Learned estimates of DFT results for possibly hypothetical materials.

Calculations on the orthorhombic CsS(011)/rhombohedral BaTiO3(11-20) heterojunction with ML-r2SCAN+rVV10 with HSE06 band edges yield a valence band offset (film relative to the substrate) of 1.83 eV. Calculations on the cubic KBr(100)/trigonal SiO2(10-10) heterojunction with ML-r2SCAN+rVV10 with HSE06 band edges yield a valence band offset (film relative to the substrate) of 1.77 eV. Calculations on the hexagonal BeO(11-20)/cubic La2Hf2O7(110) heterojunction, coincidence cell 2 with ML-r2SCAN+rVV10 with HSE06 band edges yield a valence band offset (film relative to the substrate) of -0.99 eV. Calculations on the cubic BaTe(100)/cubic PbS(111) heterojunction with ML-r2SCAN+rVV10 with HSE06 band edges yield a valence band offset (film relative to the substrate) of -0.61 eV. Calculations on Fd-3m C(110) on Fd-3m Mg2GeO4(110) with ML-r2SCAN+rVV10 with HSE06 band edges yield a valence band offset (film relative to the substrate) of 1.75 eV. Calculations on the 4H SiC(11-20)/orthorhombic Ta3N5(110) heterojunction with ML-r2SCAN+rVV10 with HSE06 band edges yield a valence band offset (film relative to the substrate) of 0.71 eV. Calculations on Cm ScAl3N4(010) [wurtzite (11-20)] on Pnma BaI2(101) with ML-r2SCAN+rVV10 with HSE06 band edges yield a valence band offset (film relative to the substrate) of 0.13 eV. With ML-r2SCAN+rVV10 with HSE06 band edges, we obtain for the rock-salt MgO(100)/cubic MgSe(100) heterojunction, coincidence cell 2 a valence band offset (film relative to the substrate) of -1.73 eV. Calculations on the orthorhombic Sb2S3(100)/NaCl-type HoN(100) heterojunction with ML-r2SCAN+rVV10 with HSE06 band edges (remark: 4f levels left out) yield a valence band offset (film relative to the substrate) of -1.13 eV. Calculations on the cubic ZnGa2O4(100)/cubic SiC2N4(100) heterojunction with ML-r2SCAN+rVV10 with HSE06 band edges yield a valence band offset (film relative to the substrate) of -1.33 eV. With ML-r2SCAN+rVV10 with HSE06 band edges, we obtain for the rhombohedral CuAlO2(01-12)/cubic Rb2PtCl6(110) heterojunction a valence band offset (film relative to the substrate) of 1.67 eV. Calculations on the cubic ZnSe(100)/orthorhombic CsPbBr3(010) heterojunction with ML-r2SCAN+rVV10 with HSE06 band edges yield a valence band offset (film relative to the substrate) of -0.15 eV. With ML-r2SCAN+rVV10 with HSE06 band edges, we obtain for the orthorhombic YF3(010)/cubic PbTe(100) heterojunction a valence band offset (film relative to the substrate) of -6.10 eV. Calculations on the tetragonal MgF2(101)/spinel ZnCr2O4(100) heterojunction with ML-r2SCAN+rVV10 with HSE06 band edges yield a valence band offset (film relative to the substrate) of -3.52 eV. Calculations on P42/mnm TiO2(110) on C2/c BiVO4(010) with ML-r2SCAN+rVV10 with HSE06 band edges yield a valence band offset (film relative to the substrate) of 0.02 eV. Calculations on Fm-3m RbI(100) on Pnma CaH2(011) with ML-r2SCAN+rVV10 with HSE06 band edges yield a valence band offset (film relative to the substrate) of -0.90 eV.